Surrogate-model predictions

[estimated r²SCAN+rVV10] hexagonal HfB2(0001) on hexagonal SrCuAs(0001) (remark: this method failed a lab check: work of separation): work of separation = 1.46 J/m²
[estimated r²SCAN+rVV10] orthorhombic Cu2GeTe3(010) on trigonal Ag2BaS2(10-11) (remark: this method failed a lab check: work of separation): work of separation = 0.42 J/m²
[estimated r²SCAN+rVV10] hexagonal LaGa2(10-12) on NaCl-type NdTe(100): work of separation = 1.4 J/m²
[estimated r²SCAN+rVV10] rhombohedral SrNiF6(10-10) on cubic SrS(100): work of separation = 0.87 J/m²
[estimated r²SCAN+rVV10] P-6m2 GaSe(0001) on P-3m1 BaMg2As2(0001): work of separation = 0.33 J/m²
[estimated r²SCAN+rVV10] cubic TmAu(100) on cubic LaNi2(100): work of separation = 2.91 J/m²
[estimated r²SCAN+rVV10] Tl(0001) on ZrSiO4(100) (zircon structure) (remark: this method failed a lab check: a work of adhesion's change between two substrates): work of separation = 0.49 J/m²
[estimated r²SCAN+rVV10] Pm-3m TiTc(100) on P6/mmm YGa2(0001): work of separation = 3.59 J/m²
[estimated r²SCAN+rVV10] antifluorite Ir2P(110) on rhombohedral CaGa2As2(11-20) (remark: this method failed a lab check: work of separation): work of separation = 2.39 J/m²
[estimated r²SCAN+rVV10] P63/mmc Nb2GaC(0001) on P63/mmc Mg(0001): work of separation = 3.23 J/m²
[estimated r²SCAN+rVV10] fcc Cu(111) on orthorhombic InI(010) (remark: this method failed a lab check: work of separation): work of separation = 0.98 J/m²
[estimated r²SCAN+rVV10] hexagonal Ru(0001) on hexagonal Mn5Ge3(10-10): work of separation = 3.87 J/m²